Predictions of a model fitted to DFT for materials that may not exist (not simulated directly)

We ran ML-r2SCAN+rVV10 with HSE06 band edges on C2/m Nb2Se(001) on Pnma LaBO3(100), fit 2 (remark: this method failed a lab check) and found that its ΦBn is 2.52 eV. We ran ML-r2SCAN with HSE06's shift on amorphous Ge48Al31Zr14Si7 oxide (remark: a learned potential made the glass; this method failed a lab check) and found that its estimated band gap energy by the Tauc method is 5.02 eV. We ran ML-DD-RSH-CAM with spin-orbit coupling on AgGaSSe (I2_12_12_1) and found that its estimated band gap is 2.32 eV. When Co3In/a-HfO2 is calculated with ML-r2SCAN (remark: a learned potential made the glass; this method failed a lab check), the effective metal work function is 4.05 eV. We ran ML-r2SCAN+D3 on melt-quenched amorphous Ga58S27Si9Sb6 (remark: a learned potential made the glass) and found that its form. energy is -0.39 eV atom⁻¹. When Sc4PdIn (P4/mmm) is calculated with ML-r2SCAN, the ωp is 3.11 eV. When a N-for-O substitution (N_{O}) in Zn2SiO4 (zinc silicate) (Pnma) is calculated with ML-HSE06 (remark: further charges may be stable), the ε(0/-) − Ev is 2.99 eV. When Zn2Bi2Se2S2O (C2/m) is calculated with ML-DD-r2SCANH with spin-orbit coupling, the estimated band gap is 1.68 eV.